Estimates from a network trained on simulations for real and hypothetical materials (not calculations)

- ZrCa3O5(100) surface (P4/ncc): ML-r²SCAN ionization energy 4.39 eV
- WCs2O4(0001) surface (P-3m1): ML-r²SCAN ionization energy 5.58 eV
- Te2SO7(010) surface (Pmn21): ML-r2SCAN+rVV10 ionization energy 8.50 eV
- V2O5(20-1) surface (C2/m): ML-r2SCAN+rVV10 ionization energy 9.10 eV
- DyRbSb2TeSe4(011) surface (Pnma): ML-r2SCAN+rVV10 (remark: 4f levels left out) ionization energy 4.85 eV
- Ni2ClF3(201) surface (P213): ML-r²SCAN ionization energy 6.92 eV
- Ga5Y9S21(3-1-21) surface (R3): ML-r²SCAN ionization energy 5.85 eV
- V2Sr5O10(110) surface (P21/c): ML-r2SCAN+U ionization energy 4.51 eV
- Sb2O3(010) surface (P21/c): ML-r2SCAN+rVV10 ionization energy 5.67 eV
- Sr5SeS4(112) surface (I4/mmm): ML-r²SCAN ionization energy 4.69 eV
- Gd3Na3RbK2F15(001) surface (P-1): ML-r²SCAN ionization energy 6.92 eV
- AlYF6(01-12) surface (R-3): ML-r²SCAN ionization energy 9.57 eV
- BiFe2GaVTlSe6(010) surface (P212121): ML-r²SCAN ionization energy 5.07 eV
- Ta3SbP6O24(10-17) surface (R3): ML-r²SCAN ionization energy 6.98 eV
- ZnBaTeSe(10-14) surface (R3m): ML-r2SCAN+rVV10 ionization energy 4.57 eV
- SmAgS2(100) surface (I41/amd): ML-r²SCAN (remark: 4f levels left out) ionization energy 4.86 eV
- Sr2ScOsO6 (P21/c), (010) surface: ML-r²SCAN ionization energy 4.74 eV
- SnCa3S4(102) surface (P4/mmm): ML-r2SCAN+rVV10 ionization energy 3.94 eV
- WAg2CaS4(1-10) surface (P1): ML-r2SCAN+D4 ionization energy 5.01 eV
- Nb3O7F(100) surface (Cmmm): ML-r²SCAN ionization energy 7.43 eV
- ThO2(010) surface (P21/c): ML-r2SCAN+rVV10 ionization energy 5.92 eV
- Fr3IO5(111) surface (Cmcm): ML-r²SCAN ionization energy 3.65 eV
- Rb2NiTe4Pt(0001) surface (R3): ML-r²SCAN ionization energy 3.05 eV
- MgCO3(010) surface (Pbcm): ML-r2SCAN+rVV10 ionization energy 6.97 eV
- Ti2AlCa3Si3O14F(100) surface (P-1): ML-r²SCAN ionization energy 6.96 eV
- C11H15N3OS(001) surface (P-1): ML-r2SCAN+rVV10 ionization energy 5.14 eV
- AgCd3PS6 (Cc), (13-3) surface: ML-r2SCAN+rVV10 ionization energy 5.82 eV
- U3NaO8(0001) surface (P-62m): ML-r²SCAN ionization energy 3.43 eV
- La2Ba3Sb4(011) surface (P21/m): ML-r²SCAN ionization energy 3.28 eV
- Hf4Mg3BeN8 (Pnma), (012) surface: ML-r²SCAN ionization energy 4.38 eV
- ZnMgTe2(010) surface (Pmc21): ML-r2SCAN+rVV10 ionization energy 5.81 eV
- CaLuF5 (C2/c), (011) surface: ML-r²SCAN ionization energy 8.66 eV